{"formula": "Ba3LaH3C3O14", "sg": "R3m, no. 160", "xc": "ML-r2SCANh", "remark": "without LO-TO splitting", "ω_max(Γ) [cm⁻¹]": 2969}
{"formula": "Cu2RhSi2", "sg": "Immm, no. 71", "xc": "ML-r2SCAN", "remark": "without LO-TO splitting", "ω_max(Γ) [cm⁻¹]": 391}
{"formula": "FeGe2", "sg": "Cmce", "xc": "ML-r2SCAN", "remark": "without LO-TO splitting", "ω_max(Γ) [cm⁻¹]": 306}
{"formula": "ordered Sr1.5Ca1.5In0.5Ga0.5N3", "sg": "P-1, no. 2", "xc": "ML-r2SCAN", "remark": "without LO-TO splitting", "ω_max(Γ) [cm⁻¹]": 612}
{"formula": "Cu3O19Ta7", "sg": "P6_3/mcm, no. 193", "xc": "ML-r2SCAN+U", "remark": "without LO-TO splitting", "ω_max(Γ) [cm⁻¹]": 956}
{"formula": "Ca2LaO6Ta", "sg": "Pc, no. 7", "xc": "ML-r2SCAN", "remark": "without LO-TO splitting", "ω_max(Γ) [cm⁻¹]": 756}
{"formula": "GeLa2NiO6", "sg": "P2_1/c, no. 14", "xc": "ML-r2SCAN+U", "remark": "without LO-TO splitting", "ω_max(Γ) [cm⁻¹]": 695}
{"formula": "Al5La6LiS17", "sg": "P-42m, no. 111", "xc": "ML-r2SCAN+rVV10", "remark": "without LO-TO splitting", "ω_max(Γ) [cm⁻¹]": 514}
{"formula": "CaK2O8Se2", "sg": "R-3m, no. 166", "xc": "ML-r2SCAN", "remark": "without LO-TO splitting", "ω_max(Γ) [cm⁻¹]": 912}
{"formula": "GaGdO6SrTi", "sg": "P4_2/mmc, no. 131", "xc": "ML-PBE0", "remark": "without LO-TO splitting", "ω_max(Γ) [cm⁻¹]": 810}
{"formula": "BF6Tl", "sg": "Fm-3m, no. 225", "xc": "ML-r2SCAN", "remark": "without LO-TO splitting", "ω_max(Γ) [cm⁻¹]": 977}
{"formula": "HAlO2", "sg": "P21", "xc": "ML-r2SCAN", "remark": "without LO-TO splitting", "ω_max(Γ) [cm⁻¹]": 2631}
{"formula": "K2Se3Sn", "sg": "P-1, no. 2", "xc": "ML-r2SCAN", "remark": "without LO-TO splitting", "ω_max(Γ) [cm⁻¹]": 267}
{"formula": "AgGeP3Si", "sg": "Cm, no. 8", "xc": "ML-r2SCAN", "remark": "without LO-TO splitting", "ω_max(Γ) [cm⁻¹]": 502}
{"formula": "Sr2MnHf2O7", "sg": "P-421m", "xc": "ML-r2SCAN+U", "remark": "without LO-TO splitting", "ω_max(Γ) [cm⁻¹]": 785}
{"formula": "V2Ru3O5F15", "sg": "P-1", "xc": "ML-r2SCAN", "remark": "without LO-TO splitting", "ω_max(Γ) [cm⁻¹]": 1069}